Estimated by a model fitted to DFT

P6/mmm La10Si8O3(10-10) on Cmcm BaPdS2(010) was studied in ML-predicted r2SCAN+rVV10 (remark: this method failed a lab check: work of separation), where its W_sep equals 1.4 J m-2. Within ML-predicted r2SCAN+rVV10, VIr3(100) on a GaAs(100) substrate (remark: this method failed a lab check: work of separation) is found to have a W_sep of 3.7 J m-2. P-3m1 NiTe2(0001) on P41212 TeO2(110) was studied in ML-predicted r2SCAN+rVV10 (remark: this method failed a lab check: work of separation), where its W_sep equals 0.2 J m-2. Within ML-predicted r2SCAN+rVV10, HfSi(210) on a GeS(001) substrate (remark: this method failed a lab check: work of separation) is found to have a W_sep of 0.9 J m-2. CuGaS2(110) on a c-BN(110) substrate was studied in ML-predicted r2SCAN+rVV10, where its W_sep equals 0.8 J m-2. Within ML-predicted r2SCAN+rVV10, Nb(110) on WO3(001) (monoclinic tungsten trioxide structure) (remark: this method failed a lab check: a work of adhesion's change between two substrates) is found to have a W_sep of 2.7 J m-2. I4/m Nb4N5(100) on Fm-3m SrF2(111) was studied in ML-predicted r2SCAN+rVV10 (remark: this method failed a lab check: work of separation), where its W_sep equals 1.2 J m-2. Within ML-predicted r2SCAN+rVV10, YMg(110) on a FeRh(100) substrate is found to have a W_sep of 3.4 J m-2. Within ML-predicted r2SCAN+rVV10, Pbcn V2C(110) on Fm-3m ZrO2(110) (remark: this method failed a lab check: work of separation) is found to have a W_sep of 3.5 J m-2. Within ML-predicted r2SCAN+rVV10, PbO(100) on a BaNiO3(10-10) substrate is found to have a W_sep of 0.4 J m-2. Cu2SnTe3(121) on a ScB2(11-20) substrate was studied in ML-predicted r2SCAN+rVV10, where its W_sep equals 1.8 J m-2. InGaN2(110) [wurtzite (10-10)] on an AlInN2(010) [wurtzite (10-10)] substrate was studied in ML-predicted r2SCAN+rVV10, where its W_sep equals 3.7 J m-2. Within ML-predicted r2SCAN+rVV10, Mg(10-10) on a Pt2Ge3(100) substrate is found to have a W_sep of 2.4 J m-2. Within ML-predicted r2SCAN+rVV10, Ir(111) on Si-ended W5Si3(110) (W5Si3 structure) (remark: this method has passed no lab check, and failed one on pairs that react) is found to have a W_sep of 4.3 J m-2. Within ML-predicted r2SCAN+rVV10, VH2(111) on an InF3(01-12) substrate (remark: this method failed a lab check: work of separation) is found to have a W_sep of 1.4 J m-2. PtSi(100) on a fcc Co(100) substrate was studied in ML-predicted r2SCAN+rVV10, where its W_sep equals 3.5 J m-2.